Estimates, from a fitted model

Columns: ML-estimated energy of formation [eV/atom]; ML-estimated bulk modulus [GPa]
Au2S3: 0.00, 30.5
PtSe: -0.32, 104
BaNi2Ga: -0.33, 55
CrSe2: -0.63, 42.8
Mo2Te3: -0.31, 39.9
YbTi2: -0.02, 64
Cu2GeO3: -1.2, 77
PdCl: -0.47, 35.2
Zn2N6: 0.43, 28.5
Ce3Si: -0.49, 37.7
DyO3Rh: -2.5, 200
NaSrNb2O6F: -3.1, 83
Au3Pt2: 0.02, 215
Fe1.96Cu0.04O3: -1.7, 207
SiPd0.6Pt0.4: -0.59, 179
K2LiCeBr6: -2.1, 17.4
Nd3Er5O12: -3.8, 150
Rb4Ag3SnSBr7: -1.2, 18.6
Ni2IrSn: -0.21, 205
ReS4KO4: -1.1, 21.2
Eu3Al2Sb2P3: -1.1, 49.6
K2PbBr4: -1.5, 13.7
FeIO: -1.1, 35.0
Sm4NiO7: -3.3, 156
Co0.96Zn0.04: 0.00, 180
O3Rb2Zr: -2.8, 51
Rb4SiF8: -3.3, 32.0
Ti2Fe3Mn: -0.28, 186
Ba3GeO5: -2.8, 75
tetragonal ScClO [P4/nmm, no. 129]: -3.3, 43.7
Tl6SeO12: -0.8, 122
AgReS4: -0.32, 40.7